Estimated by a model fitted to DFT

[estimated r2SCAN+rVV10] cubic Mo3Si(100)/cubic SrPo(100) stack (remark: this method failed a lab check: work of separation): interfacial work of separation = 1.7 J/m²
[estimated r2SCAN+rVV10] cubic ScAl3(100)/hexagonal YSi2(10-11) stack: interfacial work of separation = 1.8 J/m²
[estimated r2SCAN+rVV10] Cu3Au(111) on BeAl2O4(100) (olivine structure) (remark: this method failed a lab check: a work of adhesion's change between two substrates): interfacial work of separation = 1.5 J/m²
[estimated r2SCAN+rVV10] cubic NiAl(110)/hexagonal Al5C3N(0001) stack (remark: this method failed a lab check: work of separation): interfacial work of separation = 1.2 J/m²
[estimated r2SCAN+rVV10] cubic DyH2(110)/hexagonal MoN(11-20) stack: interfacial work of separation = 2.9 J/m²
[estimated r2SCAN+rVV10] cubic Au(110)/cubic Na2O(111) stack (remark: this method failed a lab check: work of separation): interfacial work of separation = 0.8 J/m²
[estimated r2SCAN+rVV10] Fd-3m YPt2(111) on Pa-3 PdSb2(111): interfacial work of separation = 2.8 J/m²
[estimated r2SCAN+rVV10] R-3m KYS2(10-14) on R-3 CaSnO3(10-14): interfacial work of separation = 1 J/m²